Surrogate-model predictions

estimated r²SCAN+rVV10 run on MgBr2 (0001) with a LaNbO4 (110) overlayer finished: work of separation = 0.3 J/m^2